Machine-learning estimates, not calculations

formula	method	remark	work of separation [J/m^2]
Fd-3m YIr2(100) on I4/mcm Zr2Si(101)	ML-r2SCAN+rVV10	-	4.46
R3̄c AlF₃(0001)/Fd3̄m Ge(100) interface	ML-r2SCAN+rVV10	-	0.57
Im3̄m Mo(110)/Pbcn AlTaO₄(010) interface	ML-r2SCAN+rVV10	this method failed a lab check: work of separation	1.93
C2/m NbTe₂(201̄)/Pm3̄m TiIr₃(111) interface	ML-r2SCAN+rVV10	-	1.86
P6̄m2 WN(101̄0)/C2/m Ga₄GeO₈(001) interface	ML-r2SCAN+rVV10	this method failed a lab check: work of separation	0.95
Fm3̄m Al(110)/F4̄3m ScPdSb(110) interface	ML-r2SCAN+rVV10	this method failed a lab check: work of separation	1.77
P4/mmm PdHg(110)/Pmmn Cu₃Al(100) interface	ML-r2SCAN+rVV10	-	2.57
Al(001) on top of RhSi(110)	ML-r2SCAN+rVV10	this method has passed no lab check, and failed one on pairs that react	2.27
Fm-3m NbC(100) on P6/mmm LaGa2(0001)	ML-r2SCAN+rVV10	-	1.99
P6₃/mmc Zr(0001)/Fm3̄m ThO₂(110) interface	ML-r2SCAN+rVV10	this method failed a lab check: work of separation	1.55
P6₃/mmc Pt₂B(0001)/P6₃/mmc ScAl₃C₃(0001) interface	ML-r2SCAN+rVV10	this method failed a lab check: work of separation	2.34
Pm3̄m YZn(100)/P6₃/mmc C(0001) interface	ML-r2SCAN+rVV10	-	1.25
Pm3̄m Mg₃NF₃(100)/R3̄m KHoS₂(101̄4) interface	ML-r2SCAN+rVV10	-	1.07
Fm3̄m Cu(100)/I4/mmm Gd₂BiO₂(103) interface	ML-r2SCAN+rVV10	-	1.52
R3̄m Pt₂Te₃(0001)/I4/mcm Hf₂Si(211) interface	ML-r2SCAN+rVV10	-	1.63
P6₃/mcm Sc₅Si₃(101̄0)/I4/mcm CuAl₂(101) interface	ML-r2SCAN+rVV10	-	2.83
Cu₃Au(111) on top of rutile-type SiO₂(100)	ML-r2SCAN+rVV10	this method failed a lab check: a work of adhesion's change between two substrates	0.34
P3̄m1 Ti₂O(101̄0)/P3̄m1 SnS₂(0001) interface	ML-r2SCAN+rVV10	this method failed a lab check: work of separation	4.44
P6₃/mmc LiO(101̄0)/Pnma CaSc₂O₄(100) interface	ML-r2SCAN+rVV10	-	1.04
P3̄m1 Co₂AlSi₂(011̄1)/Fm3̄m CaS(100) interface	ML-r2SCAN+rVV10	this method failed a lab check: work of separation	0.67
P4/mmm NbIr(101)/Fm3̄m Co₂FeAl(110) interface	ML-r2SCAN+rVV10	-	4.66
R3m InSe(0001)/Pnma PbBr₂(001) interface	ML-r2SCAN+rVV10	-	0.19
P6/mmm AlB₂(101̄1)/Ia3̄ Y₂O₃(110) interface	ML-r2SCAN+rVV10	this method failed a lab check: work of separation	1.41
Ir(001) on top of WSi-terminated W₅Si₃(110)	ML-r2SCAN+rVV10	this method has passed no lab check, and failed one on pairs that react	5.81
Fm-3m PbSe(100) on Fm-3m RbBr(100)	ML-r2SCAN+rVV10	-	0.24
Rh(001) on Ti-ended Ti2SC(0001) (211 MAX structure)	ML-r2SCAN+rVV10	this method has passed no lab check, and failed one on pairs that react	6.17
I4₁/amd WB(112)/Pm3̄m VTc(110) interface	ML-r2SCAN+rVV10	-	5.65
Pt₃Sn(111) on top of WSi-terminated W₅Si₃(110)	ML-r2SCAN+rVV10	this method has passed no lab check, and failed one on pairs that react	3.97
Cmcm TaB(010)/R3̄c Ga₂O₃(011̄2) interface	ML-r2SCAN+rVV10	this method failed a lab check: work of separation	3.22
I4/mcm Ta₂Si(112)/Fm3̄m CaF₂(111) interface	ML-r2SCAN+rVV10	this method failed a lab check: work of separation	0.79
Pnma CuSbS₂(001)/F4̄3m BP(100) interface	ML-r2SCAN+rVV10	-	1.57
Fd-3m MgCu2(111) on P-3m1 SrMg2N2(0001)	ML-r2SCAN+rVV10	this method failed a lab check: work of separation	1.52